Estimated by a model fitted to DFT

According to surrogate HSE06, an Ag_In substitution next to As replacing an In atom in cubic InP (space group F-43m) (remark: shallow levels aren't counted) has a transition level above valence band (0/-1) of 1.16 eV.
According to estimated HSE06, Ba on Zr's site next to interstitial Co in monoclinic ZrO2 (remark: shallow levels aren't counted) has a thermodynamic charge transition level (+1/0) from the valence band of 1.61 eV.